Predictions of a model fitted to DFT for known or invented materials

Within ML-r2SCAN, La₄AgO₇ (space group C2/m, #12) (T/K = 300) is found to have a kL (no isotope scattering) of 4 W m-1 K-1.

Within ML-r2SCAN, AlPO₃(010) surface (space group Pnma, #62) is found to have an E_vac − E_VBM of 5.9 eV.

Sc₆Os₇Al₁₆(210) surface (space group Fm3̄m, #225) was studied in ML-r2SCAN, where its specific surface energy equals 2.0 J m⁻².

Interstitial In in In3AlAs4 (space group P-43m) was studied in ML-r²SCAN+rVV10 with HSE06 band edges (remark: further charges may be stable), where its ε(+/0) − Ev equals 1.0 eV.

Within ML-r²SCAN+rVV10, Rb₅Ag₂Pd₂I₆Br₉ (space group Fm3̄m, #225) is found to have an estimated VBM–CBM gap of 0.0 eV.

Ta3NbV4O20 (space group Pm) was studied in ML-GW (G0W0@HSE06), where its estimated VBM–CBM gap equals 4.2 eV.

the PbSn₀.₂₅Ti₀.₇₅O₃/La₀.₅Y₀.₅LuO₃ heterojunction grown on KNbO₃(001) was studied in an ML model of a dielectric-dependent hybrid+SOC (remark: this method failed a lab check), where its conduction-band edge of La₀.₅Y₀.₅LuO₃ above that of PbSn₀.₂₅Ti₀.₇₅O₃ equals 3.6 eV.

melt-quenched amorphous (SiO₂)₀.₈₄₄(La₂O₃)₀.₁₅₆ was studied in ML-r²SCAN with HSE06's shift (remark: a learned potential made the glass; this method failed a lab check), where its estimated E_Tauc equals 6.6 eV.

CaNiO₂ (space group Cmcm, #63) was studied in ML-r²SCAN+U, where its formation energy from the elements equals -2.1 eV per atom.

melt-quenched amorphous (Ta₂O₅)₀.₇₇(Al₂O₃)₀.₂₃ was studied in ML-HSE06 (remark: a learned potential made the glass), where its estimated electronic band gap taking tail states into account equals 4.7 eV.

K₆Ta₄O₁₃ (space group P2₁, #4) was studied in an ML model of a calculation of effective masses (r²SCAN on HSE06's structure, without spin-orbit coupling), where its direction-averaged hole mass equals 10 mₑ.

Within ML-r2SCAN, Mo₂Mn₆P₃ (space group Pmmn, #59) is found to have a plasma frequency of 1.7 eV.